compound & space group & system & theory & remark & result \\
\hline
Sr2FeZrS6 & P4/mmm, no. 123 & - & ML-r2SCAN+U & - & saturation magnetisation μ_0M_s 0.169 T \\
cadmium peroxide (CdO2) & Pa-3, no. 205 & - & ML-r2SCAN + SOC & - & energy separation of the spin-split valence bands 0.00 meV \\
AgAlSnS4 & I-4, no. 82 & - & ML-r2SCAN+rVV10 and r2SCAN & - & maximum thickness-mode electromechanical coupling coefficient k_t² 1.47 % \\
Li2Tl2PbO6 & C2/m, no. 12 & - & ML-r2SCAN + SOC & - & valence-band spin-splitting coefficient α 0.0000 eV Å \\
CuAlCr4Se8 & F-43m, no. 216 & - & ML-r2SCAN shifted to the HSE06 gap & - & limiting efficiency of a 0.5-micrometre-thick solar cell based on the direct absorption spectrum 22.9 % \\
Li3NiFe2O4F2 & P63/mmc, no. 194 & - & ML-DFT (r2SCAN) & - & crystal density 4.55 g/cm³ \\
Y2Mo2O9 & Pbcn & interstitial Pb & ML-r2SCAN, against HSE06's band edges & - & deepest defect energy level (above the VBM or below the CBM, whichever is closer) 1.75 eV \\
La6O8Se & R-3 & - & ML-r2SCAN, of the electrons alone, at long wavelengths & - & optical anisotropy Δn 0.026 \\
silver(I) nitrate (AgNO3) & R3c, no. 161 & - & ML-DFT (r2SCAN) & - & lattice vibrational free energy at 100 K 82.2 meV per atom \\
TlLiNpBr6 & P-31c, no. 163 & - & ML-r2SCAN+rVV10 & - & splitting between the top valence band and the next same-spin band 0.044 eV \\
C13H20Br2N4Ni & P-1 & - & ML-r2SCAN+rVV10 & - & splitting between the lowest CB and the next like-spin CB 0.10 eV \\
GdPOS3 & F222 & - & ML-r2SCAN+rVV10 & - & largest local spin moment inside an integration sphere 7.02 Bohr magnetons \\
Mg7Si2B10 & Pmn21, no. 31 & - & ML-DFT (r2SCAN) & - & universal anisotropic index 0.82 \\
V4Fe15Si10Mo6Pd5 & R3m, no. 160 & - & ML-DFT (r2SCAN) & - & crystal density 7.96 g/cm³ \\
In4CaZn & P4/mmm, no. 123 & - & ML-DFT (r2SCAN) & - & elastic constant C33 65 GPa \\
lithium orthovanadate (Li3VO4) & C2/c, no. 15 & - & ML-r2SCAN + SOC & - & valence-band spin-splitting coefficient α 0.0000 eV Å \\
TaAlZnRu & C2221, no. 20 & - & ML-DFT (r2SCAN) & - & elastic modulus (E) 209 GPa \\
Sr31Mg16Sb32 & Cm & - & ML-DFT (r2SCAN) & - & elastic modulus (E) 55 GPa \\
Nd8Zr2FeAs7 & P4mm & - & ML-DFT (r2SCAN) & - & minimum plasma frequency 1.28 eV \\
LaGe3N5 & P212121, no. 19 & - & ML-r2SCAN + SOC & - & r²SCAN bandgap including SOC 3.06 eV \\
SrLa9Ga25Ag6Ru & Cmmm & - & ML-DFT (r2SCAN) & - & absorptive part of the interband relative permittivity at 3 eV 14.7 \\
BaCaMg2Ga2 & P-3m1, no. 164 & - & ML-DFT (r2SCAN) & - & color coordinate L* 77.0 \\
Sc0.48B0.29Ba0.23O1.385 glass & - & - & ML-r2SCAN+rVV10 & a learned potential made the glass & average cation CN 5.48 \\
CaCu4As3 & P4/mmm, no. 123 & - & ML-DFT (r2SCAN) & - & resistivity scaling figure of merit ρλ for the best axis 18.1 ×10⁻¹⁶ Ω m² \\